These calculated values have been blurred a little, so none is exact

Task: estimate the approximate HSE06 result for a P-for-Si substitution complexed with a vacancy on the Si sublattice in beta-N4Si3 (remark: the host may rearrange around P_Si–v_Si(0); P_Si–v_Si can rearrange into a lower defect; v_Si can rearrange into a lower defect).
Answer: binding energy (positive means attraction) for P_Si^+ + V_Si^- -> (P_Si-V_Si)^0 1.73 eV